Predictions of a model fitted to DFT (not simulated directly).

When cubic Ag3(SeO4)F (P-43m) is calculated with ML-DFT-r2SCAN, the n_max − n_min is 0.000.